1. rhombohedral GeSb2Te4 (0001) grown on Lu2O2S (0001) [P-3m1]: ML-r2SCAN+rVV10 (remark: this method failed a lab check) ideal work of separation 0.3 J/m²
2. Pm-3m ScPd3(110) on Pm-3m LaAlO3(110): ML-r2SCAN+rVV10 (remark: this method failed a lab check) ideal work of separation 2.0 J/m²